# Estimates from a network trained on simulations (not simulated directly)

Formula	Symmetry	Method	Solar absorptivity of the opaque material [%]
Sc₉Pt₁₀	P4/m	ML-r2SCAN	37.2